Estimates, from a fitted model

# ML-estimated electron affinity [electronvolts]; ML-estimated thermal conductivity [W/(m K)]; ML-estimated energy gap [eV]; ML-estimated shear modulus [GPa]
Br3N2Na5SeSn, 2.33 0.99 2.48 13.5
OTe, 4.29 4.32 2.18 24.0
CeCs4F7, 0.86 0.78 4.39 11.7
As4CsIn12K2P9, 3.60 1.71 0.96 22.0
Se7SrW3, 3.90 2.12 0.77 29.5
La2MnS5, 3.95 1.83 1.72 31.3
GeO0.8S0.2, 3.59 2.39 2.12 25.5
Ni2O21Sc6V4, 4.53 3.41 2.38 60
Ag3As0.04Sb0.96S3, 3.66 0.297 1.93 6.7
CaS2Sr, 2.03 7.0 4.31 38.3